Calculated results with some random noise added

At the approximate HSE06 level, a complex of an empty O lattice site and substitutional Cl on the O site at nearest-neighbour separation in alpha-Al2O3 (remark: the host may rearrange around Cl_O–v_O(-1)) shows a location of ε(0/-1) above the valence band edge of 7.25 eV.

At the approximate HSE06 level, the In_Ga-S_O complex in beta-Ga2O3 shows a ε(+2/0) above the valence band maximum of 1.62 eV.